Estimated by a model fitted to DFT

MoSi2 (001) (I4/mmm) deposited on NdSF (001) (P4/nmm); estimated r2SCAN+rVV10 (remark: this method failed a lab check: work of separation); ideal work of separation: 1.1 J/m2
Ta2AlC (0001) (P63/mmc) deposited on Nb3S4 (10-10) (P63/m); estimated r2SCAN+rVV10; ideal work of separation: 2.7 J/m2
Ru2Si (100) (Pnma) deposited on HfMo2 (110) (Fd-3m); estimated r2SCAN+rVV10; ideal work of separation: 5.8 J/m2
P21/c MoO2(100) on I4/mmm NbPd3(112); estimated r2SCAN+rVV10; ideal work of separation: 2.5 J/m2
Al (111) in contact with PdCoO2 (01−12) (delafossite structure); estimated r2SCAN+rVV10 (remark: this method has passed no lab check, and failed one on pairs that react); ideal work of separation: 2.6 J/m2
Ca (111) in contact with CaWO4 (001) (scheelite structure); estimated r2SCAN+rVV10 (remark: this method failed a lab check: a work of adhesion's change between two substrates); ideal work of separation: 1.3 J/m2
Pt2Si (100) (I4/mmm) deposited on Nb2AlC (0001) (P63/mmc); estimated r2SCAN+rVV10; ideal work of separation: 4.6 J/m2
Zr5Si3 (10-10) (P63/mcm) deposited on TaSi2 (10-10) (P6422); estimated r2SCAN+rVV10; ideal work of separation: 4.1 J/m2